Machine-learning estimates, not calculations

Task: estimate the ML-r2SCAN+rVV10 result for Im-3m Cs(110) on P21/m Ta2Se3(10-1).
Answer: ideal work of separation (W_sep) 0.79 J/m²

Q: What does ML-r2SCAN+rVV10 give for Fddd TiSi2 (001) grown on F-43m BeTe (111)B (remark: this method failed a lab check: work of separation)?
A: The ideal work of separation (W_sep) is 1.16 J/m².

Q: What does ML-r2SCAN+rVV10 give for Fm-3m LaH2 (110) grown on Cmcm AgCuS (010) (remark: this method failed a lab check: work of separation)?
A: The ideal work of separation (W_sep) is 1.51 J/m².

Task: estimate the ML-r2SCAN+rVV10 result for P-6m2 MoC(10-10) on Pna21 BiInO3(110) (remark: this method failed a lab check: work of separation).
Answer: ideal work of separation (W_sep) 1.22 J/m²

Task: estimate the ML-r2SCAN+rVV10 result for Fd-3m LaRh2 (111) grown on Cmcm YGe3 (010).
Answer: ideal work of separation (W_sep) 3.02 J/m²

Q: What does ML-r2SCAN+rVV10 give for P63/mmc Re (10-11) grown on I4/mcm Co2B (101)?
A: The ideal work of separation (W_sep) is 5.11 J/m².

Q: What does ML-r2SCAN+rVV10 give for Pm-3m ScPd3(100) on I4/mcm Ta2B(001)?
A: The ideal work of separation (W_sep) is 4.84 J/m².

Q: What does ML-r2SCAN+rVV10 give for Fm-3m Pb (111) grown on Fm-3m Ir (100)?
A: The ideal work of separation (W_sep) is 3.4 J/m².

Q: What does ML-r2SCAN+rVV10 give for Ta (110)/Pt-terminated PtCoO2 (0001) (delafossite type) (remark: this method has passed no lab check, and failed one on pairs that react)?
A: The separation work is 7.09 J/m².

Task: estimate the ML-r2SCAN+rVV10 result for Pnma Ir3Si4 (100) grown on Pnma CaSnO3 (010) (remark: this method failed a lab check: work of separation).
Answer: ideal work of separation (W_sep) 2.85 J/m²

Task: estimate the ML-r2SCAN+rVV10 result for Pb (111)/Mo2N (101) (anti-anatase type) (remark: this method has passed no lab check, and failed one on pairs that react).
Answer: separation work 1.7 J/m²

Task: estimate the ML-r2SCAN+rVV10 result for P3121 GeO2 (10-10) grown on Pbca HfO2 (011).
Answer: ideal work of separation (W_sep) 2.87 J/m²

Task: estimate the ML-r2SCAN+rVV10 result for P-3m1 La2O2S (0001) grown on I-42d SiO2 (001).
Answer: ideal work of separation (W_sep) 2.33 J/m²

Q: What does ML-r2SCAN+rVV10 give for Pmc21 AlGaN2 (100) [wurtzite (11-20)] grown on Fm-3m CeO2 (110)?
A: The ideal work of separation (W_sep) is 1.96 J/m².

Q: What does ML-r2SCAN+rVV10 give for Fm-3m PtIn2 (111) grown on Immm Nb3B4 (001)?
A: The ideal work of separation (W_sep) is 2.7 J/m².

Task: estimate the ML-r2SCAN+rVV10 result for I41/a BaMoO4 (101) grown on Pnma GeS (001).
Answer: ideal work of separation (W_sep) 0.33 J/m²

Q: What does ML-r2SCAN+rVV10 give for Pm-3m TiRu (111) grown on Pm-3m HoTl (110)?
A: The ideal work of separation (W_sep) is 3.47 J/m².

Task: estimate the ML-r2SCAN+rVV10 result for P63/mmc Tc (10-10) grown on P63/mmc NbSe2 (0001).
Answer: ideal work of separation (W_sep) 2.11 J/m²

Task: estimate the ML-r2SCAN+rVV10 result for Fm-3m Au (100) grown on Fm-3m Rb2TeCl6 (100) (remark: this method failed a lab check: work of separation).
Answer: ideal work of separation (W_sep) 0.27 J/m²

Task: estimate the ML-r2SCAN+rVV10 result for Pm-3m RuAl (110) grown on Fm-3m Ag (111).
Answer: ideal work of separation (W_sep) 2.71 J/m²

Q: What does ML-r2SCAN+rVV10 give for Fm-3m Li2Se (110) grown on I4/mmm Ba2SnO4 (001)?
A: The ideal work of separation (W_sep) is 0.75 J/m².

Q: What does ML-r2SCAN+rVV10 give for Pm-3m LuMg (100) grown on Fm-3m KBr (100) (remark: this method failed a lab check: work of separation)?
A: The ideal work of separation (W_sep) is 0.35 J/m².

Q: What does ML-r2SCAN+rVV10 give for Pnma CaSnO3(010) on Fm-3m Mg2Sn(111)?
A: The ideal work of separation (W_sep) is 2.19 J/m².

Q: What does ML-r2SCAN+rVV10 give for P4132 Ta3Al2C (110) grown on Fm-3m Ac (111)?
A: The ideal work of separation (W_sep) is 2.48 J/m².